Estimated by a model fitted to DFT

According to surrogate HSE06, the hydrogen-indium pair (H_i–In_Mg) in periclase (MgO) has a binding energy (positive if they attract) (Fermi level at mid-gap) of -0.49 eV.
At the ML-estimated HSE06 level, F on O's site next to K on Al's site in θ-Al2O3 (space group C2/m) shows a binding energy (positive if they attract) (F_O(+1) + K_Al(+1) → F_O–K_Al(+2)) of 0.76 eV.